compound  method  remark  result
Zn0.3125Mg0.6875S0.625Se0.375/In0.375Ga0.625P on GaAs(110)  ML-HSE06 with spin–orbit coupling  this method failed a lab check  valence band offset (Zn0.3125Mg0.6875S0.625Se0.375 relative to In0.375Ga0.625P) -1.45 eV
In0.75Al0.1875Ga0.0625As0.75Sb0.25/In0.25Al0.375Ga0.375As0.25Sb0.75 on AlAs0.3125Sb0.6875(001)  ML-HSE06 with spin–orbit coupling  this method failed a lab check  valence band offset (In0.75Al0.1875Ga0.0625As0.75Sb0.25 relative to In0.25Al0.375Ga0.375As0.25Sb0.75) -0.25 eV
In0.625Al0.375As0.875Sb0.125/ZnS1−xTex (x = 0.6875) interface (substrate: InP(001))  ML-HSE06 with spin–orbit coupling  this method failed a lab check  valence band offset (In0.625Al0.375As0.875Sb0.125 relative to ZnS0.3125Te0.6875) 0.29 eV
In0.8125Ga0.1875As0.6875P0.3125/AlP interface (substrate: In0.3125Ga0.6875As(110))  ML-HSE06 with spin–orbit coupling  this method failed a lab check  valence band offset (In0.8125Ga0.1875As0.6875P0.3125 relative to AlP) 0.80 eV
CdS1−xSex (x = 0.5)/MgS interface (substrate: GaP(110))  ML-HSE06 with spin–orbit coupling  this method failed a lab check  valence band offset (CdS0.5Se0.5 relative to MgS) 1.52 eV
Hg0.125Zn0.875S0.1875Se0.8125/AlP interface (substrate: InP(001))  ML-HSE06 with spin–orbit coupling  this method failed a lab check  valence band offset (Hg0.125Zn0.875S0.1875Se0.8125 relative to AlP) -0.10 eV
In0.4375Al0.5625As/MgS0.5Se0.1875Te0.3125 on InP(110)  ML-HSE06 with spin–orbit coupling  this method failed a lab check  valence band offset (In0.4375Al0.5625As relative to MgS0.5Se0.1875Te0.3125) 0.97 eV
In0.0625Al0.6875Ga0.25Sb/AlAs1−xSbx (x = 0.75) interface (substrate: GaSb(001))  ML-HSE06 with spin–orbit coupling  this method failed a lab check  valence band offset (In0.0625Al0.6875Ga0.25Sb relative to AlAs0.25Sb0.75) 0.27 eV